Surrogate-model predictions

rhombohedral AgScO$_{2}$(01-12) with a tetragonal dicobalt boride (101) overlayer was studied in surrogate r2SCAN+rVV10 (remark: this method failed a lab check: work of separation), where its work of separation equals 1.6 J m-2.